Machine-learning estimates (not calculations):

## Rb₃AcO₃ in Imma
ML-r²SCAN+rVV10 results
ΔE_f: -2.02 eV per atom

## C₁₀H₂₄Cl₃BrN in P-1
ML-r²SCAN+rVV10 results
ΔE_f: -0.29 eV per atom